Estimated by a model fitted to DFT

estimated r2SCAN+rVV10 run on Fe₃Al (100) (Fm3̄m)/CuInS₂ (110) (I4̄2d) interface (remark: this method failed a lab check: work of separation) finished: work of interfacial separation = 2.33 J/m^2
estimated r2SCAN+rVV10 run on InSe (0001) (P6₃/mmc)/ThSiO₄ (100) (I4₁/amd) interface finished: work of interfacial separation = 0.3 J/m^2
estimated r2SCAN+rVV10 run on ZrSiS (001) (P4/nmm)/Ca₂Ta₂O₇ (100) (Fd3̄m) interface (remark: this method failed a lab check: work of separation) finished: work of interfacial separation = 0.85 J/m^2
estimated r2SCAN+rVV10 run on Ti₅Se₄ (100) (I4/m)/Mo (100) (Im3̄m) interface finished: work of interfacial separation = 2.7 J/m^2
estimated r2SCAN+rVV10 run on NdPt₂ (110) (Fd3̄m)/Tc (0001) (P6₃/mmc) interface finished: work of interfacial separation = 3.58 J/m^2
estimated r2SCAN+rVV10 run on K₃AuO (110) (Pm3̄m)/ZrO₂ (100) (P4₂/nmc) interface finished: work of interfacial separation = 1.31 J/m^2
estimated r2SCAN+rVV10 run on Y₂BiO₂ (101) (I4/mmm)/PdSi (011) (Pnma) interface finished: work of interfacial separation = 1.51 J/m^2
estimated r2SCAN+rVV10 run on Pd₃B (110) (Pnma)/V (110) (Im3̄m) interface finished: work of interfacial separation = 4.44 J/m^2
estimated r2SCAN+rVV10 run on TiTc (100) (Pm3̄m)/FeAl₃Si₂ (001) (Pbcn) interface finished: work of interfacial separation = 5.23 J/m^2
estimated r2SCAN+rVV10 run on NdS (100) (Fm3̄m)/Zr₂Si (001) (I4/mcm) interface finished: work of interfacial separation = 1.9 J/m^2
estimated r2SCAN+rVV10 run on YbSi₂ (112̄1) (P6/mmm)/YGa₂ (0001) (P6/mmm) interface finished: work of interfacial separation = 2.37 J/m^2
estimated r2SCAN+rVV10 run on AlB₂ (101̄2) (P6/mmm)/HoTe (100) (Fm3̄m) interface finished: work of interfacial separation = 1.72 J/m^2
estimated r2SCAN+rVV10 run on Ga₂O₃ (100) (C2/m)/Na₃AgO₂ (110) (Ibam) interface finished: work of interfacial separation = 1.2 J/m^2
estimated r2SCAN+rVV10 run on TaRu (101) (P4/mmm)/KCl (100) (Fm3̄m) interface (remark: this method failed a lab check: work of separation) finished: work of interfacial separation = 0.72 J/m^2
estimated r2SCAN+rVV10 run on Sr₂Ta₂O₇ (010) (Cmcm)/AlF₃ (112̄0) (R3̄c) interface finished: work of interfacial separation = 0.73 J/m^2
estimated r2SCAN+rVV10 run on P-3m1 Ag2F(01-11) on P-3m1 PtTe2(0001) finished: work of interfacial separation = 0.78 J/m^2
estimated r2SCAN+rVV10 run on Fm-3m Ag(110) on Im-3m Li(111) finished: work of interfacial separation = 1.98 J/m^2
estimated r2SCAN+rVV10 run on ZrRh₃ (100) (Pm3̄m)/CuAl₂ (211) (I4/mcm) interface finished: work of interfacial separation = 5.09 J/m^2
estimated r2SCAN+rVV10 run on Y₃Ge₅ (010) (Fdd2)/Ti₃InN (100) (Pm3̄m) interface finished: work of interfacial separation = 2.16 J/m^2
estimated r2SCAN+rVV10 run on CuZn (110) in contact with GeO₂ (101) (rutile type) (remark: this method failed a lab check: a work of adhesion's change between two substrates) finished: work of separation (WoS) = 1.53 J/m^2
estimated r2SCAN+rVV10 run on BiOCl (001) (P4/nmm)/CsH (100) (Fm3̄m) interface finished: work of interfacial separation = 0.26 J/m^2
estimated r2SCAN+rVV10 run on C2 Ni5Ge3(100) on Fm-3m AgBr(100) (remark: this method failed a lab check: work of separation) finished: work of interfacial separation = 1.33 J/m^2
estimated r2SCAN+rVV10 run on TaC (100) (Fm3̄m)/LaBi (100) (Fm3̄m) interface finished: work of interfacial separation = 1.11 J/m^2
estimated r2SCAN+rVV10 run on CuSe₂ (001) (Pnnm)/CuAlS₂ (101) (I4̄2d) interface (remark: this method failed a lab check: work of separation) finished: work of interfacial separation = 0.63 J/m^2
estimated r2SCAN+rVV10 run on PtS₂ (0001) (P3̄m1)/Ba₂PCl (0001) (R3̄m) interface finished: work of interfacial separation = 0.24 J/m^2
estimated r2SCAN+rVV10 run on Ag (001) in contact with pseudobrookite-type Ta₃N₅ (110) (remark: this method failed its lab check) finished: work of separation (WoS) = 1.1 J/m^2
estimated r2SCAN+rVV10 run on Ga (010) in contact with TiSi₂ (010) (C49 type) (remark: this method has passed no lab check, and failed one on pairs that react) finished: work of separation (WoS) = 2.16 J/m^2
estimated r2SCAN+rVV10 run on Ta₃AlC₂ (0001) (P6₃/mmc)/NbTe₂ (201̄) (C2/m) interface finished: work of interfacial separation = 1.94 J/m^2
estimated r2SCAN+rVV10 run on I41/amd CaCrO4(100) on P63mc CdSe(10-10) finished: work of interfacial separation = 0.34 J/m^2
estimated r2SCAN+rVV10 run on Cmcm Pd3Te2(110) on P4/mmm TiAl(110) finished: work of interfacial separation = 3.14 J/m^2
estimated r2SCAN+rVV10 run on V (100) (Im3̄m)/Sr₂NI (0001) (R3̄m) interface (remark: this method failed a lab check: work of separation) finished: work of interfacial separation = 0.41 J/m^2
estimated r2SCAN+rVV10 run on ScGe (111) (Cmcm)/In (001) (I4/mmm) interface finished: work of interfacial separation = 1.26 J/m^2